Approximate values: calculated results with some random noise added.

As for an Al–vacancy defect pair (AlHf–VO) in ferroelectric orthorhombic HfO2, the metastable trap level Et − Ev (2-/-) with approximate r2SCAN comes out at about 5.5 eV.
For the bulk-to-site segregation energy of P for Ge in plane 2 (site 3, with 1 Ge and 3 Si as neighbours) at a contact of amorphous Ti0.33(Si,Ge)0.67 on Si0.5Ge0.5, sample 3, approximate r2SCAN (VASP, unrelaxed) yields -0.7 eV.
The approximate r2SCAN result for the pair binding energy (positive means attraction) for (Si_{In}-V_{P}) (q = 0) formed from Si_{In} (q = +1) + V_{P} (q = -1) of Si on In's site next to a vacancy of P in zinc-blende InP (F-43m) is about 0.34 eV.
The electron Schottky barrier shift ΔφBn that approximate r2SCAN (VASP, relaxed) assigns to a substitutional arsenic dopant at the a-Ti0.50(Si,Ge)0.50-on-Si0.5Ge0.5 contact (wide sample 1, atomic layer 4, Si site 1, neighbouring atoms: 2 Ge and 2 Si) is about -0.45 eV.
The value we adopt for the approximate HSE06 pair binding energy (positive means attraction) for n-type limit, EF = Ec of a Sb–Si defect pair (Sb_{Si}–Si_{i}) in Si-I (remark: the host may rearrange around Sb_Si–Si_i(-1)) is about 0.36 eV.
Entry for Si on Ga's site next to Sn on Ga's site in zinc-blende GaAs (F-43m): approximate r2SCAN lowest energy found at a separation of 5.67 Å relative to the nearest-neighbor pair (charge state +2) = about -0.05 eV.
We report the approximate r2SCAN energy for Si-site substitution in the second Si0.5Ge0.5 atomic layer with respect to the main interfacial site for Ga in place of Ge or Si at the interface of Si0.5Ge0.5 on Si(110) (1.19×10¹⁴ per cm²) (remark: the alloy is an ordered stand-in) as 0.01 eV.
Applied to the GaAs/Ge(110) heterojunction with Bi replacing an interfacial Ge atom (1.46×10¹⁴ per cm²), approximate HSE06 gives the interfacial segregation energy (Ge bulk reference) as -0.1 eV.
Method: approximate r2SCAN; property: binding energy of the solute-vacancy pair (positive when bound); structure: vacancy-mediated Ga diffusion on the Au sublattice in cubic Au (Fm-3m, fcc); value: about 0.19 eV.
[approximate HSE06] The interfacial segregation energy (Si bulk reference) for Be in place of Ge or Si at the interface of Ge on Si(001) (1.69×10¹⁴ per cm²) is -1.04 eV.
In the approximate HSE06 + SOC description of Sb for Si in plane 1 (site 1, with 3 Ge and 1 Si as neighbours) at a contact of amorphous Ti0.50(Si,Ge)0.50 on Si0.5Ge0.5, sample 15, the bulk-to-site segregation energy is -1.0 eV.
The value we adopt for the approximate r2SCAN (VASP, relaxed) bulk-to-site segregation energy of As_Si at the a-Ti0.50Si0.50/Si contact (plane 3, site 4, 4 Si neighbours, sample 17) is -0.06 eV.
Result for N in place of As at the interface of AlAs on GaAs(001) (0.78×10¹⁴ per cm²), approximate r2SCAN level, change in the band offsets of AlAs relative to GaAs: 0.00 eV.
If approximate r2SCAN with HSE06 band edges is used for the α-Ga2O3(11-20)/Fe3Ga interface (remark: this method failed its lab check), the resulting ΦBn is 1.40 eV.
The approximate r2SCAN result for the E_seg at the most stable site of N dissolved in Ni at 650 K is -0.95 eV.
Evaluating the dopant energy at the interface relative to that in bulk Si0.5Ge0.5 for Li (interstitial) at the boundary between the Si0.5Ge0.5 layer and the underlying Si(111) (1.95×10¹⁴ per cm²) (remark: the alloy is an ordered stand-in) with approximate HSE06 gives 0.0 eV.
